Estimates, from a fitted model

# ML-estimated elastic stiffness constant C33 [GPa]; ML-estimated formation enthalpy [eV/atom]
Ba(AgO)2 is 137 -1.30
Ce1 In2 Os2 (I4/mmm, #139) is 178 -0.20
Cu1 O11 Ta4 is 346 -2.82
As4 Sn3 is 84 -0.10
Ti3In is 213 -0.19
B2 Ho1 Pd3 is 270 -0.60
Cr2O0.75S2.25 is 168 -1.21
Ti0.25Nd0.75 is 72 -0.03
Mg0.86Mn0.14O2H2 (P-3m1, #164) is 58 -1.81
BaClF0.3Br0.7 is 49.9 -3.08
C2.6Si0.4N4 is 50.0 0.24
In2 P5 is 86 -0.19
Mn2.6Sn1.4 is 143 -0.09
Sr3I2F4 is 34.6 -3.48
B2 C1 Co2 Y1 is 284 -0.49
nickel metasilicate is 266 -2.38
Mg0.0599Ni0.0032Zr0.063Al0.874N is 328 -1.61
Ga2 La3 O12 Rh3 is 261 -2.39
Ni2 Sn2 Y1 is 165 -0.56
Al12 Bi1 Co4 Ho7 is 171 -0.59
Ge0.4Si0.6O2 is 125 -2.69
Ca4Hf3Se2S8 is 97 -2.05
Dy0.95Er0.05 is 76 -0.06
HfN3 is 305 -0.73